Si2Cr3O10 (space group No. 36) by ML-r2SCAN+rVV10 -> vibrational free energy F_vib at T = 100 K 88.7 meV per atom
SrAs (space group No. 194) by ML-r²SCAN -> vibrational free energy F_vib at T = 100 K 16.0 meV per atom
PdAs2 (space group No. 58) by ML-r²SCAN -> vibrational free energy F_vib at T = 100 K 29.2 meV per atom
Mg2GeSe4 (space group No. 82) by ML-r2SCAN+rVV10 -> vibrational free energy F_vib at T = 100 K 27.8 meV per atom
YIn(PO4)2 (space group Ccc2) by ML-r²SCAN -> vibrational free energy F_vib at T = 100 K 87.2 meV per atom
FeAg2F6 (space group No. 58) by ML-r²SCAN -> vibrational free energy F_vib at T = 100 K 36.4 meV per atom
Pd4Sc5P6 (space group No. 71) by ML-r²SCAN -> vibrational free energy F_vib at T = 100 K 36.0 meV per atom
Ta8Os (space group I4/mmm) by ML-r²SCAN -> vibrational free energy F_vib at T = 100 K 18.9 meV per atom
Li2S (space group No. 136) by ML-r²SCAN -> vibrational free energy F_vib at T = 100 K 52.9 meV per atom
AuTi4B7 (space group No. 164) by ML-r²SCAN -> vibrational free energy F_vib at T = 100 K 87.2 meV per atom
FeMg2TeO6 (space group No. 1) by ML-r2SCAN+U -> vibrational free energy F_vib at T = 100 K 70.7 meV per atom
Ba4GeBr4 (space group No. 12) by ML-r2SCAN+rVV10 -> vibrational free energy F_vib at T = 100 K 4.2 meV per atom